crystalline Nb3YC4/amorphous HfO2 interface by ML-r2SCAN (remark: a learned potential made the glass; this method failed a lab check) → effective work function 3.93 eV